Values estimated by a neural network (not simulated directly).

Formula	Space group	System	Functional	Remark	Result
amorphous Al64P28Ge8 oxide	-	-	ML-r2SCAN+rVV10	a learned potential made the glass	per-atom formation energy -2.84 eV per atom
Pt with K in solid solution (500 K)	-	-	ML-r2SCAN meta-GGA	-	free energy of grain boundary segregation -1.33 eV
perovskite GdScO3(001)/cubic ScPd3(111) interface, coincidence cell 4	-	-	ML-r2SCAN+rVV10	this method failed a lab check	work per unit area to separate the interface into two free surfaces 2.39 J m-2
rhombohedral Bi6SeO12	R-3	(21-34) surface, from the bulk band edges	ML-r2SCAN meta-GGA	-	ionisation energy 5.49 eV